Within ML-r2SCAN+rVV10 with HSE06 band edges, the rhombohedral NaHoS₂ (0001)/tetragonal CuInSe₂ (110) interface, lattice match 2 (remark: 4f levels left out) is found to have a ΔE_v (NaHoS₂ relative to CuInSe₂) of 0.33 eV.